# Predictions of a model fitted to DFT for materials that may not exist (not first-principles results)

According to ML-r2SCAN meta-GGA, Ca4Ga2Bi [No. 166] has a Drude plasma energy (maximum over directions) of 2.5 eV.
According to ML-r2SCAN meta-GGA, Ba2CaPt7B2 [No. 166] has a Drude plasma energy (maximum over directions) of 3.6 eV.
According to ML-r2SCAN meta-GGA, Ti3Ga4MoCO2 [Cmc21] has a Drude plasma energy (maximum over directions) of 2.9 eV.
At the ML-r2SCAN meta-GGA level, CaLa2In2 [No. 127] shows a Drude plasma energy (maximum over directions) of 3.0 eV.
At the ML-r2SCAN meta-GGA level, Ir2Zn2B [Cmcm] shows a Drude plasma energy (maximum over directions) of 5.3 eV.
According to ML-r2SCAN meta-GGA, TaNbRhAu [No. 99] has a Drude plasma energy (maximum over directions) of 4.5 eV.
According to ML-r2SCAN meta-GGA, PrPtNiB2 [No. 194] has a Drude plasma energy (maximum over directions) of 4.6 eV.
At the ML-r2SCAN+rVV10 level, Y4Fe4Te2PS [No. 6] shows a Drude plasma energy (maximum over directions) of 1.7 eV.